Surrogate-model predictions

According to ML-estimated r²SCAN+rVV10, Pm-3m LaCd(100) on Pm-3m TiRu(110) has a work of separation of 2.82 J/m².
According to ML-estimated r²SCAN+rVV10, Pm-3n Nb3Te(110) on I4/m Hf5Te4(100) has a work of separation of 2.58 J/m².
At the ML-estimated r²SCAN+rVV10 level, Na2Te (111) covered by Li (110) (remark: this method failed a lab check: work of separation) shows a work of separation of 0.39 J/m².
At the ML-estimated r²SCAN+rVV10 level, the interface between Hf (0001) and BaO-terminated BaSnO3 (001) (remark: this method failed a lab check: a work of adhesion's change between two substrates) shows a work of separation of 1.38 J/m².
According to ML-estimated r²SCAN+rVV10, InN (11-20) covered by Al (110) (remark: this method failed a lab check: work of separation) has a work of separation of 2.31 J/m².
At the ML-estimated r²SCAN+rVV10 level, SrTiN2 (001) covered by Cu2ZnGeTe4 (001) shows a work of separation of 1.11 J/m².
According to ML-estimated r²SCAN+rVV10, Ta4N5 (100) covered by YSi (001) has a work of separation of 2.16 J/m².
At the ML-estimated r²SCAN+rVV10 level, Pnma TcP3(100) on P-3m1 MgAl2C2(10-11) shows a work of separation of 1.12 J/m².
At the ML-estimated r²SCAN+rVV10 level, BaB2Se6 (001) covered by trigonal Si3N4 (10-10) shows a work of separation of 0.72 J/m².
According to ML-estimated r²SCAN+rVV10, RbTmS2 (0001) covered by YGe3 (010) (remark: this method failed a lab check: work of separation) has a work of separation of 0.42 J/m².
At the ML-estimated r²SCAN+rVV10 level, the interface between Re (0001) and ScN (001) (remark: this method failed its lab check) shows a work of separation of 2.06 J/m².
At the ML-estimated r²SCAN+rVV10 level, Nb6C5 (110) covered by Co2MnGa (111) shows a work of separation of 4.57 J/m².